Compound	Space group	System	Method	Remark	Result
a-Te-In-Ge (23 at.% In and 21 at.% Ge, balance Te)	-	-	ML-r2SCAN	a learned potential made the glass	static dielectric constant 25
TaAs(103)/Ge(100) interface	-	-	ML-r2SCAN+rVV10 with HSE06 band edges	this method failed a lab check	electron barrier 0.7 eV
YB2 on top of Ge(110)	-	-	ML-r2SCAN with HSE06 band edges	this method failed a lab check	electron barrier 0.5 eV
ZrMn2Cu3AgPt2	I4mm	-	ML-r2SCAN	-	plasma frequency 3.6 eV
junction between ZnxCd1−xSe (x = 0.8125) and MgS1−xSex (x = 0.5) on a (001) InP substrate	-	-	ML-HSE06+SOC	this method failed a lab check	electron barrier from the first layer into the second 0.8 eV
Ba3Ca2Ti2N6	C2/m, No. 12	(101) surface plane	ML-r2SCAN	-	ionization potential 2.2 eV
Ni3In2Ga2	I4/mmm, No. 139	-	ML-r2SCAN	-	energy of formation -0.2 eV per atom
C15H24N2O4	P1, No. 1	(110) surface plane, from the bulk band edges	ML-r2SCAN+rVV10	-	ionization potential 5.7 eV